Calculated results with some random noise added

At the approximate HSE06 level, the In_Hf substitutional defect immediately neighbouring Si on the Hf sublattice in monoclinic HfO2 (remark: some electrons of In_Hf–Si_Hf(-2) may be the host's own; some electrons of In_Hf–Si_Hf(-3) may be the host's own) shows a -2/-3 level below the conduction band minimum of 0.75 eV.